Properties predicted by machine learning for possibly hypothetical materials (not calculations)

We ran ML-r2SCAN+rVV10 on H2BiOF3·H2O (P21/c) and found that its hole mass is 2.03 m_e.

When SiAs2S5 (P-421m) is calculated with ML-r2SCAN, the hole mass is 1.86 m_e.

We ran ML-r2SCAN on In4Si2Bi2O13 (Fddd) and found that its hole mass is 3.4 m_e.

We ran ML-r2SCAN+rVV10 on SnBa4S5 (I4) and found that its hole mass is 1.30 m_e.

When In10Ba3GeO20 (C2/m) is calculated with ML-r2SCAN, the hole mass is 4.5 m_e.

When K4MgAl4O6F6 (P-1) is calculated with ML-r2SCAN, the hole mass is 6.6 m_e.

When KCs2SbF6 (Fm-3m) is calculated with ML-r2SCAN, the hole mass is 4.5 m_e.

We ran ML-r2SCAN on HPtAuF6 (P-31c) and found that its hole mass is 2.85 m_e.

When SnRb2TeO6 (R3) is calculated with ML-r2SCAN, the hole mass is 15.3 m_e.

We ran ML-r2SCAN+rVV10 on P10H8N2S2 (R32) and found that its hole mass is 2.43 m_e.

We ran ML-r2SCAN on Sc4Rb2O7 (P-31m) and found that its hole mass is 2.41 m_e.

When NaCsO (Pnma) is calculated with ML-r2SCAN+rVV10, the hole mass is 5.9 m_e.

We ran ML-r2SCAN+rVV10 on Tl2CSeS2 (P-1) and found that its hole mass is 0.94 m_e.

When PaPdKSe3 (Cm) is calculated with ML-r2SCAN+rVV10, the hole mass is 1.48 m_e.

When BiIn2Tl2Br5 (C2/m) is calculated with ML-r2SCAN+rVV10, the hole mass is 0.43 m_e.

We ran ML-r2SCAN+rVV10 on Ca2Mg2P3 (C2/m) and found that its hole mass is 0.63 m_e.

We ran ML-r2SCAN+rVV10 on Ba6P3I2Cl (P-3m1) and found that its hole mass is 4.3 m_e.

When Sr6Mg2Ta2Nb4O23 (C2/c) is calculated with ML-r2SCAN, the hole mass is 3.8 m_e.

We ran ML-r2SCAN on C-type praseodymium(III) oxide and found that its hole mass is 5.8 m_e.

We ran ML-r2SCAN+U on SnCoMn2Gd2Ca2O11 (Cm) and found that its hole mass is 1.08 m_e.

When In4SnS8 (stannum indium sulfide) (R3m) is calculated with ML-r2SCAN, the hole mass is 1.85 m_e.

When AlOHS (P21/m) is calculated with ML-r2SCAN, the hole mass is 1.04 m_e.

When C8H22Br2Ge3 (C2/c) is calculated with ML-r2SCAN+rVV10, the hole mass is 10.6 m_e.

We ran ML-r2SCAN on InLiAs2O7 (R3m) and found that its hole mass is 3.5 m_e.